At the ML-r2SCAN+U+rVV10 level, FeMnBr6 (C2/m, No. 12) shows a DOS(EF) of 0.290 per eV per atom.
At the ML-DFT-r2SCAN level, In4AgPt2 (R-3m, No. 166) shows a DOS(EF) of 0.406 per eV per atom.
At the ML-DFT-r2SCAN level, Ag8Co2Zn12U (P-1, No. 2) shows a DOS(EF) of 0.358 per eV per atom.
According to ML-DFT-r2SCAN, Pd10CaGe2 (Fmmm, No. 69) has a DOS(EF) of 0.450 per eV per atom.
According to ML-DFT-r2SCAN, Hf8Zr2C4N7 (Pmmn) has a DOS(EF) of 0.152 per eV per atom.
According to ML-DFT-r2SCAN, Mg3Ga2SeSn3 (Fmmm) has a DOS(EF) of 0.333 per eV per atom.
At the ML-DFT-r2SCAN level, Tb2GaPt2NiHf3 (Immm, No. 71) shows a DOS(EF) of 0.549 per eV per atom.
According to ML-DFT-r2SCAN, AgAu6Sb (P4/mmm, No. 123) has a DOS(EF) of 0.311 per eV per atom.
At the ML-DFT-r2SCAN level, Mo3Ga3Si2 (R32, No. 155) shows a DOS(EF) of 0.548 per eV per atom.
At the ML-DFT-r2SCAN level, Al2ZnPtLa (P4/nmm, No. 129) shows a DOS(EF) of 0.543 per eV per atom.
According to ML-DFT-r2SCAN, Ga4Ni5Al2 (R3, No. 146) has a DOS(EF) of 0.306 per eV per atom.
According to ML-DFT-r2SCAN, Pt10Co6Sc2La (P1, No. 1) has a DOS(EF) of 0.523 per eV per atom.
At the ML-DFT-r2SCAN level, AlAu6Y (Amm2, No. 38) shows a DOS(EF) of 0.314 per eV per atom.
At the ML-DFT-r2SCAN level, Au2IrGa10Zr3Mg (P-3m1, No. 164) shows a DOS(EF) of 0.290 per eV per atom.
At the ML-r2SCAN+rVV10 level, Ce3Sc6SiTe11 (P21/c) shows a DOS(EF) of 0.430 per eV per atom.
At the ML-DFT-r2SCAN level, Zr3IrZn2 (P2/m) shows a DOS(EF) of 0.547 per eV per atom.
According to ML-DFT-r2SCAN, Cr3Mg2N5 (P63/mmc, No. 194) has a DOS(EF) of 0.210 per eV per atom.
According to ML-DFT-r2SCAN, ZnPdMg2 (Imm2, No. 44) has a DOS(EF) of 0.298 per eV per atom.
According to ML-DFT-r2SCAN, ordered AuIn0.5Ga1.5 (P-4m2, No. 115) has a DOS(EF) of 0.306 per eV per atom.
At the ML-DFT-r2SCAN level, B20 manganese monogermanide shows a DOS(EF) of 0.427 per eV per atom.
According to ML-DFT-r2SCAN, Ni5Cu2MnMg3Ca2 (I4/mmm, No. 139) has a DOS(EF) of 0.456 per eV per atom.
According to ML-DFT-r2SCAN, Pd3Nb (Pm-3m, No. 221) has a DOS(EF) of 0.91 per eV per atom.
At the ML-DFT-r2SCAN level, GaSc6Sb2 (P-62m, No. 189) shows a DOS(EF) of 0.597 per eV per atom.
At the ML-DFT-r2SCAN level, SnPt6Ba2Sb (C2/m, No. 12) shows a DOS(EF) of 0.353 per eV per atom.
At the ML-DFT-r2SCAN level, AlIn4Ag2 (Cmmm, No. 65) shows a DOS(EF) of 0.370 per eV per atom.
According to ML-DFT-r2SCAN, V2PtSi (Ama2) has a DOS(EF) of 0.631 per eV per atom.
According to ML-DFT-r2SCAN, Al5Ni2Nd (Immm, No. 71) has a DOS(EF) of 0.299 per eV per atom.
At the ML-DFT-r2SCAN level, Ti3InN3 (Pmmm, No. 47) shows a DOS(EF) of 0.464 per eV per atom.
At the ML-DFT-r2SCAN level, AlRhSc2 (P4/mmm, No. 123) shows a DOS(EF) of 0.519 per eV per atom.
According to ML-DFT-r2SCAN, La2AlZn2Ag4Au3 (P-43m) has a DOS(EF) of 0.529 per eV per atom.
At the ML-DFT-r2SCAN level, Co3Ga (I4/mmm) shows a DOS(EF) of 0.611 per eV per atom.
According to ML-DFT-r2SCAN, La4Mg3Ti (P4/mmm) has a DOS(EF) of 0.92 per eV per atom.